Properties predicted by machine learning:

When ScPd3 on an InAs(110) substrate is calculated with ML-r2SCAN meta-GGA, the interface energy is 0.44 J/m².
When the (114) face of tetragonal Ca2Zn2HgSe3S2 in I-4m2 is calculated with an ML model of the study of adsorption in HSE06 (starting from r²SCAN+rVV10's structures), the adsorption energy of O by HSE06 is 1.60 eV.
When monoclinic MgGa2SiAs4 in C2/m is calculated with ML-r²SCAN+rVV10, the bulk modulus is 66 GPa.
When the (010) face of orthorhombic Mn2Ir in Cmcm is calculated with ML-r2SCAN meta-GGA, the work function is 4.51 eV.
When the AlSb–InxAl1−xAs (x = 0.75) heterointerface, coherently strained to (110)-oriented GaSb is calculated with ML-HSE06 + SOC (remark: this method failed a lab check), the hole barrier from the first layer into the second is 0.31 eV.
When monoclinic Mn4AgAs2PbO15 in C2/m is calculated with ML-r²SCAN+U+rVV10, the mean electron mass is 1.73 m_e.
When P63/mmc InSe(0001) on P42/mnm MgTa2O6(101) is calculated with ML-r²SCAN+rVV10 (remark: this method failed a lab check), the work of separation is 0.27 J/m².
We ran ML-r²SCAN+rVV10 on triclinic Sr2Cu(HSeO3)2(SeO3)2 in P-1 and found that its shear modulus is 22.3 GPa.